# Values estimated by a neural network for materials that may not exist (not first-principles results)

Within ML-r²SCAN on a learned potential's paths, migration of the strontium vacancy in SrF2 [#136] (ion charge: 2, path: the easiest) is found to have a barrier height for migration of 1.27 eV.

Within ML-DFT-r2SCAN, LaPd3/InP(110) is found to have an interfacial energy σ of -0.10 J/m².

Ca3SiS5 [#62] (at 300 K) was studied in ML-r²SCAN+rVV10, where its lattice thermal conductivity κ_l in the absence of isotopic disorder equals 1.49 W/(m·K).

In3Hg [#62] was studied in ML-r²SCAN, quasi-harmonic to first order, where its average linear CTE at 300 K (r2SCAN) equals 26.3 ppm/°C.